Machine-learning estimates, not calculations

We ran estimated r2SCAN+rVV10 on a fcc Pd(100)/fcc Al(110) junction and found that its work of separation is 4.94 J/m^2.
When a rhombohedral PdCoO2(01-12)/cubic ThN(100) junction is calculated with estimated r2SCAN+rVV10, the work of separation is 3.12 J/m^2.
We ran estimated r2SCAN+rVV10 on an orthorhombic RuB2(001)/tetragonal AlGaAs2(001) [zincblende (100)] junction (remark: this method failed a lab check: work of separation) and found that its work of separation is 2.09 J/m^2.
We ran estimated r2SCAN+rVV10 on a Sr(001)/HfGeO4(112) (scheelite type) stack (remark: this method failed a lab check: a work of adhesion's change between two substrates) and found that its work of separation is 2.36 J/m^2.